Neural-network predictions for real and hypothetical materials (not simulated directly)

[ML-HSE06] HgCd2SeTe2 (Cmc21), (110) surface, from the bulk band edges: ionization energy = 5.70 eV
[ML-r2SCAN] cubic Ni8 Ru1 S8 (Fm-3m, cubic), single Ni ↔ Ru site swap, charge: 0: energy to exchange two nearby atoms = 1.08 eV
[ML-r2SCAN+rVV10 with HSE06 band edges] Pm-3m KZnF3(110) on Pm-3m BaSnO3(110): valence offset (film less substrate) = -1.29 eV
[ML-r2SCAN] monoclinic Be1 Cu5 (C2/m, monoclinic): bulk modulus = 160 GPa
[ML-HSE06] monoclinic K1 P2 Pu1 S7 (P21/c, monoclinic), K-on-S antisite (K_S) (remark: further charges may be stable): transition level above valence band (+1/0) = 1.69 eV
[ML-r2SCAN] rhombohedral ordered KTa0.5Nb0.5O3 (R3, rhombohedral), neutral O vacancy (V_O), O-rich regime: defect formation energy = 6.05 eV
[ML-r2SCAN+rVV10] amorphous 61.6WO3·16.3Nb2O5·15.1GeO2·7ZnO (remark: a learned potential made the glass): density = 4.79 g/cm³
[ML-r2SCAN+rVV10] Li3TaO4(001) [C2/c] on top of BiF3(100) [Pnma] (remark: this method failed a lab check): work of separation = 1.05 J/m²
[ML-HSE06] orthorhombic Ba1 O5 Sr2 Ti1 (Immm, orthorhombic), (012) surface plane, from the bulk band edges: ionization energy = 5.08 eV
[ML-r2SCAN] BaSc2S4 (Pnma): hole mass = 0.84 m_e
[ML-r2SCAN] rhombohedral Ag1 Mg4 Pd3 (R-3m, rhombohedral), (01-12) surface plane: surface energy = 1.19 J/m2
[ML-r2SCAN] orthorhombic Ca2 Hf1 S4 (Cmmm, orthorhombic): shear modulus = 34.5 GPa
[ML-r2SCAN+rVV10] triclinic C2 Cu1 Mn2 Na1 O8 (P-1, triclinic): predicted band gap = 0.41 eV
[ML-HSE06] trigonal In1 O3 Si1 (P-31m, trigonal), O-site N (N_O) (remark: further charges may be stable): transition level above valence band (0/-1) = 1.96 eV
[ML-r2SCAN with HSE06 band edges] monoclinic As3 Ga1 In2 (Cc, monoclinic), In vacancy (V_In), in the growth limit that most favours this defect (remark: further charges may be stable): formation energy with Fermi level in mid gap = 2.39 eV
[ML-r2SCAN] amorphous 52.7Al2O3·30.5SrO·16.8SiO2 (remark: a learned potential made the glass): predicted gap with tail states = 4.11 eV
[ML-HSE06] monoclinic Cu3 Ni4 O48 Sn1 V16 (C2, monoclinic): predicted band gap = 1.52 eV
[ML-r2SCAN] a-SiO2/(Lu,La)O_x/a-HfO2 (Lu:La = 75:25 in the interlayer) (remark: a learned potential made the glass; this method failed a lab check; the HfO2 is largely crystalline): threshold shift = -0.348 V
[ML-r2SCAN+rVV10] orthorhombic Ge1 Si2 Te5 (Cmcm, orthorhombic) (remark: without LO-TO splitting): top optical phonon = 425 cm-1
[ML-r2SCAN] trigonal As2 O6 Sr1 (P-31m, trigonal), (2-1-12) surface plane: surface energy = 0.85 J/m2
[ML-HSE06] Sr3GeO5 (I4/mcm), (112) surface, from the bulk band edges: ionization energy = 3.31 eV
[ML-r2SCAN+rVV10] triclinic ordered Mg0.25Cd0.75Sb0.5As1.5 (P1, triclinic): hole mass = 0.42 m_e
[ML-r2SCAN+rVV10 with HSE06 band edges] Pnma SrY2O4(101) on P21/m HfS3(001): valence offset (film less substrate) = 0.22 eV
[ML-r2SCAN] V3Al on amorphous HfO2 (remark: a learned potential made the glass; this method failed a lab check): effective work function = 3.71 eV